| formula | space group | method | magnitude of the conduction-band spin splitting [meV] |
|---|---|---|---|
| Ca8As4H2O | I4/mmm | ML-r2SCAN with spin–orbit coupling | 0.0 |